Calculated results with some random noise added

According to approximate r2SCAN, vacancy-mediated fluorine diffusion in HfSiO4 (I41/amd) (zircon-type, on O's site, paired with a vacancy of O, charge +1) has a migration enthalpy (in all three dimensions) of 4.1 eV.